Surrogate-model predictions

hexagonal Pt2Si3 (10-10)/cubic NdSe (100) interface by estimated r²SCAN+rVV10 → work of separation 1.7 J/m²
monoclinic Cu2SiS3 (010)/B1 KI (110) interface by estimated r²SCAN+rVV10 → work of separation 0.4 J/m²
tetragonal MoSi2 (001)/tetragonal FePd (101) interface by estimated r²SCAN+rVV10 → work of separation 3.8 J/m²
bcc Nb (111)/cubic HfRu (100) interface by estimated r²SCAN+rVV10 → work of separation 5 J/m²
bcc Mo (111)/orthorhombic InS (010) interface by estimated r²SCAN+rVV10 (remark: this method failed a lab check: work of separation) → work of separation 3 J/m²
tetragonal BaCu2O2 (001)/cubic ZnGa2O4 (100) interface by estimated r²SCAN+rVV10 → work of separation 2.1 J/m²
cubic Pd13Te3 (100)/cubic ScSb (100) interface by estimated r²SCAN+rVV10 → work of separation 2.2 J/m²
monoclinic NbSb2 (10-1)/fcc Au (100) interface by estimated r²SCAN+rVV10 → work of separation 1.5 J/m²
hexagonal Cd (0001)/cubic SrCl2 (110) interface by estimated r²SCAN+rVV10 (remark: this method failed a lab check: work of separation) → work of separation 0.3 J/m²
cubic ZrRu (100)/orthorhombic CrB (111) interface by estimated r²SCAN+rVV10 → work of separation 4.5 J/m²
rhombohedral GeTe (11-20)/tetragonal Cu2HgSiTe4 (110) interface by estimated r²SCAN+rVV10 → work of separation 0.7 J/m²
L12 ThRh3 (111)/hexagonal GaN (11-20) interface by estimated r²SCAN+rVV10 (remark: this method failed a lab check: work of separation) → work of separation 2.5 J/m²
monoclinic Co2Al9 (101)/hexagonal La (0001) interface by estimated r²SCAN+rVV10 → work of separation 2.8 J/m²
CrB-type TaB (010)/orthorhombic Cs2S3 (110) interface by estimated r²SCAN+rVV10 (remark: this method failed a lab check: work of separation) → work of separation 1.3 J/m²
β-Zr2N2S (0001)/cubic GaN (110) interface by estimated r²SCAN+rVV10 → work of separation 1.9 J/m²
cubic Sc3InN (111)/hexagonal Mg (10-11) interface by estimated r²SCAN+rVV10 → work of separation 2 J/m²
hexagonal TiSe (10-10)/tetragonal Ti5Si4 (101) interface by estimated r²SCAN+rVV10 → work of separation 2.2 J/m²
CsCl-type NdZn (110)/monoclinic Ni3Sn4 (001) interface by estimated r²SCAN+rVV10 → work of separation 2.3 J/m²
Fm-3m Ir(111) on I-42d AgAlSe2(110) by estimated r²SCAN+rVV10 (remark: this method failed a lab check: work of separation) → work of separation 2 J/m²
bcc Li (100)/orthorhombic Sr3GeO (010) interface by estimated r²SCAN+rVV10 (remark: this method failed a lab check: work of separation) → work of separation 1 J/m²
cubic AcH2 (111)/fcc Au (111) interface by estimated r²SCAN+rVV10 → work of separation 2.3 J/m²
P4/nmm LaOF(101) on Pnnm Bi2O2S(021) by estimated r²SCAN+rVV10 → work of separation 0.6 J/m²
cubic Fe4N (110)/cubic TiN (100) interface by estimated r²SCAN+rVV10 → work of separation 3.1 J/m²
rhombohedral HgIn (01-12)/orthorhombic Gd3NbO7 (010) interface by estimated r²SCAN+rVV10 (remark: this method failed a lab check: work of separation) → work of separation 0.6 J/m²